Approximate values: calculated results with some random noise added.

With approximate r²SCAN, the complex binding energy (positive = bound) for Cl_O⁺ + Si_Zr⁰ -> (Cl_O-Si_Zr)⁺ for the (Si_Zr + Cl_O) complex in monoclinic zirconium dioxide is 1.04 eV.
Based on approximate r²SCAN, the complex binding energy (positive = bound) for C_As⁻ + V_As³⁺ -> (C_As-V_As)²⁺ for the (V_As + C_As) complex in zinc-blende aluminum arsenide (#216) is estimated at about 0.95 eV.
The approximate r²SCAN value of the complex binding energy (positive = bound) for C_O⁺ + C_O³⁺ -> (C_O-C_O)⁴⁺ for the (C_O + C_O) complex in monoclinic zirconium dioxide (#14) (remark: a level of C_O–C_O may be missing) is 4.8 eV.
Our approximate HSE estimate of the complex binding energy (positive = bound) for Si_In⁺ + Zn_In⁰ -> (Si_In-Zn_In)⁺ for the (Zn_In + Si_In) complex in bixbyite indium(III) oxide (#206) is about 0.37 eV.
For Si on Ga's site next to Sn on Ga's site in InGaZnO4 (P2/m, an ordered alloy), we find the approximate HSE complex binding energy (positive = bound) for Si_Ga⁺ + Sn_Ga⁺ -> (Si_Ga-Sn_Ga)²⁺ to be about -0.39 eV.
The entry for the (Hf_Al + Ca_La) complex in rhombohedral perovskite LAO records the approximate HSE complex binding energy (positive = bound) for p-type limit, EF = Ev as -0.12 eV.
Approximate r²SCAN puts the complex binding energy (positive = bound) for Ti_Si⁰ + V_N⁻ -> (Ti_Si-V_N)⁻ for the (V_N + Ti_Si) complex in β-silicon nitride (#176) at about 2.3 eV.
The complex binding energy (positive = bound) for Ag_Cd⁻ + V_Te²⁺ -> (Ag_Cd-V_Te)⁺ for Ag on Cd's site next to a vacancy of Te in zinc-blende CdTe (F-43m), according to approximate HSE, is about 1.24 eV.
